crystal & symmetry & case & method & remark & result \\
\hline
amorphous tantalum hafnium zirconium oxide (Ta$_{0.6}$Hf$_{0.26}$Zr$_{0.14}$O$_{2.3}$) & - & - & ML-r²SCAN+rVV10 & a learned potential made the glass & ρ 7.83 g/cm^3 \\
Ba$_{0.5}$Sr$_{0.5}$Hf$_{0.25}$Ti$_{0.75}$O$_{3}$/BaHf$_{0.75}$Ge$_{0.25}$O$_{3}$ heterostructure, pseudomorphic on SrTiO$_{3}$(001) & - & - & an ML model of a dielectric-dependent hybrid + spin-orbit coupling & this method failed a lab check & conduction-band offset (BaHf$_{0.75}$Ge$_{0.25}$O$_{3}$ minus Ba$_{0.5}$Sr$_{0.5}$Hf$_{0.25}$Ti$_{0.75}$O$_{3}$) 2.11 eV \\
MgPtSr$_{2}$ & Cmcm & (131) facet & ML-DFT (r2SCAN) & - & work function φ 2.76 eV \\
Au$_{4}$CuLa$_{6}$Pd$_{3}$Y$_{2}$ & I4mm & - & ML-DFT (r2SCAN) & - & estimated band-gap energy 0.00 eV \\